Q: What does ML-r²SCAN+rVV10 give for the (0001) surface of CsRbCa2Br6 (R32)?
A: The specific surface energy is 0.2 J/m².

Q: What does ML-r2SCAN meta-GGA give for the hexagonal Ti8C3N(20-23) surface (P6_3mc, hexagonal)?
A: The specific surface energy is 2.5 J/m².

Q: What does ML-r2SCAN meta-GGA give for the cubic LiTl3F6(110) surface (Fm-3m, cubic)?
A: The specific surface energy is 0.2 J/m².

Task: estimate the ML-r2SCAN meta-GGA result for the (311) surface of Sc2HfGe2 (P4/mbm).
Answer: specific surface energy 1.6 J/m²

Task: estimate the ML-r2SCAN meta-GGA result for the (100) surface of Cd3O2Cl2 (P21/c).
Answer: specific surface energy 0.4 J/m²

Task: estimate the ML-r²SCAN+rVV10 result for the orthorhombic HfVB4(102) surface (Immm, orthorhombic).
Answer: specific surface energy 3.1 J/m²

Task: estimate the ML-r2SCAN meta-GGA result for the tetragonal LuRh4P2(201) surface (P4_2/mnm, tetragonal).
Answer: specific surface energy 1.7 J/m²

Task: estimate the ML-r2SCAN meta-GGA result for the (211) surface of Y4PtV (F-43m).
Answer: specific surface energy 1.2 J/m²

Q: What does ML-r2SCAN meta-GGA give for the cubic NaBiMo2O6(331) surface (Fm-3m, cubic)?
A: The specific surface energy is 1.0 J/m².

Task: estimate the ML-r2SCAN meta-GGA result for the monoclinic Fe5Co2Ga7(001) surface (P2/m, monoclinic).
Answer: specific surface energy 1.5 J/m²

Task: estimate the ML-r2SCAN meta-GGA result for the tetragonal LuYCo2C2(001) surface (P4_2/mcm, tetragonal).
Answer: specific surface energy 2.1 J/m²

Q: What does ML-r2SCAN meta-GGA give for the (001) facet of monoclinic potassium trimolybdate (K2Mo3O10) (C2/c, monoclinic)?
A: The specific surface energy is 0.2 J/m².